| Crystal | Method | Remark | Valence band lineup (first layer measured from the second layer) [eV] |
|---|---|---|---|
| GaSb0.6875P0.3125/Ge0.34375Si0.65625 heterojunction grown on Si0.75Ge0.25(001) | ML-HSE06 + SOC | this method failed a lab check | 0.84 |